Estimated by a model fitted to DFT

- monoclinic hafnium(IV) oxide (P2_1/c), iron interstitial defect paired with an oxygen self-interstitial: ML-hybrid DFT (HSE06) (remark: shallow levels aren't counted) (-1/-2) double acceptor level above the valence band 4.17 eV